Compound; Method; Remark; Electron Schottky barrier [eV]
Na contact on 6H-SiC (0001̄); ML-r2SCAN with HSE06 band edges; this method failed a lab check; 2.79
CaBi₂ contact on Si (111), with Er segregated at the interface; ML-r2SCAN with HSE06 band edges; "this method failed a lab check; 4f levels left out"; 0.44
FeGa contact on ZnO (0001̄); ML-r2SCAN with HSE06 band edges; this method failed a lab check; -0.28
Nb₃Te contact on GaAs (001); ML-r2SCAN with HSE06 band edges; this method failed a lab check; 0.65
Cu₃Se₂ contact on ZnO (0001̄); ML-r2SCAN with HSE06 band edges; this method failed a lab check; 1.19
Hf₅Ga₃ contact on ZnO (101̄0); ML-r2SCAN with HSE06 band edges; this method failed a lab check; -0.31
Zr₃Si₂ contact on InGaAs₂ (001); ML-r2SCAN with HSE06 band edges; this method failed a lab check; -0.08
RhPb on F-terminated diamond(001); ML-r2SCAN with HSE06 band edges; this method failed a lab check; 1.20
Cr₃B contact on 4H-SiC (0001̄); ML-r2SCAN with HSE06 band edges; this method failed a lab check; 1.29
RhSn contact on In₂AsP (001); ML-r2SCAN with HSE06 band edges; this method failed a lab check; -0.01
YPt₂ contact on 3C-SiC (001); ML-r2SCAN with HSE06 band edges; this method failed a lab check; 0.66
TaCr2 on β-Ga2O3(100); ML-r2SCAN with HSE06 band edges; this method failed a lab check; 0.30
Pd3B on O-terminated diamond(111); ML-r2SCAN with HSE06 band edges; this method failed a lab check; 3.49
ScGa₂ contact on CdTe (001); ML-r2SCAN with HSE06 band edges; this method failed a lab check; 0.32
Li on ZnO(000-1); ML-r2SCAN with HSE06 band edges; this method failed a lab check; -0.33
CrSi on Si(110), with segregated S; ML-r2SCAN with HSE06 band edges; this method failed a lab check; 0.34
NbPt₂ contact on c-BN (110); ML-r2SCAN with HSE06 band edges; this method failed a lab check; 3.14
RuO₂ contact on AlGaN₂ (0001̄); ML-r2SCAN with HSE06 band edges; this method failed a lab check; 3.13
PtCoO₂ contact on InGaP₂ (001); ML-r2SCAN with HSE06 band edges; this method failed a lab check; 0.76
AuIn₂ contact on GaN (0001̄); ML-r2SCAN with HSE06 band edges; this method failed a lab check; 1.82
PtBi contact on Si (001); ML-r2SCAN with HSE06 band edges; this method failed a lab check; 0.69
YC₂ contact on ZnSe (001); ML-r2SCAN with HSE06 band edges; this method failed a lab check; 0.49
Ag3In on F-terminated diamond(001); ML-r2SCAN with HSE06 band edges; this method failed a lab check; 1.19
YPt₂ contact on 4H-SiC (0001̄); ML-r2SCAN with HSE06 band edges; this method failed a lab check; 1.08